Estimates for ideal, clean interfaces

Task: estimate the surrogate r2SCAN+rVV10 result for Pnma Cr3C(001) on P63/mmc La(0001).
Answer: ideal work of separation (W_sep) 3.2 J/m2